- GaAs(111)A (F-43m)/KBiS2(11-20) (R-3m) heterojunction, lattice match 2: ML-r2SCAN+rVV10 with HSE06 band edges valence offset (film less substrate) 1.52 eV
- Ia-3 Lu2O3(100) on I-42m Zr3GeO8(001): ML-r2SCAN+rVV10 with HSE06 band edges valence offset (film less substrate) 0.91 eV
- Pm-3m LaAlO3(110) on R-3m B(11-20): ML-r2SCAN+rVV10 with HSE06 band edges valence offset (film less substrate) -4.34 eV
- Si2N2O(100) (Cmc21)/SrMg2N2(0001) (P-3m1) heterojunction, lattice match 2: ML-r2SCAN+rVV10 with HSE06 band edges valence offset (film less substrate) -2.85 eV